Estimates, from a fitted model

For each compound: ML-estimated Debye θ [K]; ML-estimated volume per atom [Å³]; ML-estimated modulus of elasticity [GPa]
PtPd2 = 266 14.80 158
BiAg (P4/mmm, No. 123) = 123 24.4 35.4
Sc₅GeAl₂ = 408 20.7 128
Ru₄Cu₃CsO₁₂ = 440 11.18 179
Mo₆O₁₇ = 414 13.00 95
SrLiVSe4 = 194 25.7 31.8
FePrGe = 274 20.2 100
La₃B₂Si₃Co₂ = 350 18.16 140